Learned estimates of DFT results for real and hypothetical materials (not simulated directly).

film of AlPd on alumina
functional: ML-DFT (r2SCAN)
remark: a learned potential made the glass; this method failed a lab check
effective workfunction Φ_eff: 4.18 eV

film of crystalline Ir3Be on zirconia
functional: ML-DFT (r2SCAN)
remark: a learned potential made the glass; this method failed a lab check
effective workfunction Φ_eff: 4.72 eV